Surrogate-model predictions

Calculations on the CsCl(100)/PtP2(100) interface with ML-r2SCAN+rVV10 yield an interface separation energy of 0.6 J/m^2. With ML-r2SCAN+rVV10, we obtain for the ZrN(100)/CoSn2(110) interface an interface separation energy of 1.5 J/m^2.